Within ML-r²SCAN+U, the calcium rubidium indium fluoride CaRbInF6 (P42nm) is found to have a m*_DOS (electrons) of 0.6 m_0.